Predictions of a model fitted to DFT for known or invented materials (not calculations):

ML-r2SCAN run on SrIrF6 in P312, No. 149 finished: phonon free energy F_ph(200 K) = 28 meV/atom
ML-r²SCAN+U run on Yb2CrF4 in I4/mmm finished: transport spin polarisation = 36 %
ML-r2SCAN run on Hf3Ge4SbNb in Amm2, No. 38 finished: Young's modulus = 202 GPa
ML-r²SCAN+rVV10 run on Sn3Sb2 in P-3m1, No. 164 finished: phonon free energy F_ph(1000 K) = -538 meV/atom
ML-r²SCAN+rVV10 run on GeF4 in I4/mmm, No. 139 finished: transverse contraction ratio = 0.22
ML-r2SCAN run on GaNbSbO6 in P42nm, No. 102 finished: mean interband ε″ (800–2500 nm) = 3
ML-r2SCAN run on Cu2MgSiO3S in Cm, No. 8 finished: Fröhlich coupling constant α for holes = 2.9
ML-r2SCAN run on CuCa3Ti4O12 in Pm, at 300 K finished: median phonon group velocity (heat-carrying modes) = 3.6 km/s
ML-r2SCAN run on BaSrGeO4 in P212121, No. 19 finished: largest ω_LO among the polar modes = 799 cm^-1
ML-r2SCAN run on Mn2In3Cu4 in P63/mmc, No. 194 finished: reflectance at the dip minimum = 54 %
ML-r2SCAN run on GaNi3 in P63/mmc finished: minimum unscreened plasma energy over polarizations = 3.2 eV
ML-r²SCAN+U shifted to the HSE06 gap run on V6Zn2NiO18 in P42/mnm, No. 136 finished: direct-transition absorption onset at α = 1 × 10⁴ cm⁻¹ = 3.4 eV
ML-r2SCAN run on Ce2PtGa3 in P3m1, No. 156 finished: magnitude of the spin polarisation of the Fermi-level density of states = 11 %
ML-r²SCAN+U shifted to the HSE06 gap run on TlCrMo2O8 in Pnma, No. 62 finished: index of refraction n for 589 nm light = 2.1
ML-r2SCAN run on FeAl3N4 in Cm finished: estimated volume deformation potential of the minimum direct band gap = 0.4 eV
ML-r²SCAN, against HSE06's band edges run on Ra7W4O19 in C2/m, No. 12, point defect P_O finished: energy separation between the deepest defect level and the nearest band edge = 1.3 eV
ML-r2SCAN run on SrRhPdAs2 in I-4m2, No. 119 finished: interband contribution to ε_2 at 2 eV = 10
ML-r2SCAN run on LaMgCo2 in Pmma, No. 51 finished: energy change from FM to the most stable non-FM ordering = 2 meV per magnetic atom
ML-r²SCAN with spin–orbit coupling run on RbH2PO4 in P21/c, No. 14 finished: spin-splitting coefficient α for conduction electrons = 0.000 eV Å
ML-r2SCAN run on BaCa8Pd6 in R-3, No. 148 finished: mean interband ε″ (800–2500 nm) = 35
ML-r²SCAN shifted to the HSE06 gap run on Tl3Au3SnS8 in R-3m finished: RI at 589 nm (polarization ⊥ c) = 3.2
ML-r2SCAN run on HfNiGe5 in R3, No. 146 finished: DOS-weighted average phonon frequency ω_av = 153 cm^-1
ML-r²SCAN+rVV10 run on CaGa2Bi in P4/mmm, No. 123 (remark: probably metallic, and in good metals electrons carry most of the heat) finished: lower limit of lattice thermal conductivity = 0.44 W/(m·K)
ML-r²SCAN+rVV10 run on PdTaTe3 in P21/m, No. 11 finished: transverse wave speed c_T = 1.4 km/s
ML-HSE06 run on AlAs in F-43m, No. 216, point defect Si_Al (remark: further charges may be stable) finished: (+/0) donor level below the conduction band = 0.0 eV
ML-r²SCAN shifted to the HSE06 gap run on Mn6Al2Ag2MoO10 in P-1, No. 2 finished: direct-transition absorption onset at α = 10 × 10⁴ cm⁻¹ = 2.7 eV
ML-r²SCAN shifted to the HSE06 gap run on Na3NpO4(O2) in P21/c, No. 14 finished: direct-transition absorption onset at α = 10 × 10⁴ cm⁻¹ = 3.6 eV
ML-r2SCAN run on Sr3Ti10C8N6 in Pnma, No. 62 finished: mean sound velocity v_m = 5.3 km/s
ML-r²SCAN+U run on Sr3Mn2GaO9 in P-3m1, No. 164 finished: transport spin polarisation = -93 %
ML-r²SCAN+U+rVV10 shifted to the HSE06 gap run on Ca5Cu2Pb5Cl24 in P-1, No. 2 finished: static refractive index n(0) = 2.0
ML-r2SCAN run on PdCu3Zn4 in I4/mmm finished: interband contribution to ε_2 at 2 eV = 2.3
ML-r²SCAN+rVV10 run on RhSeF in P3m1, No. 156 finished: bulk modulus = 43 GPa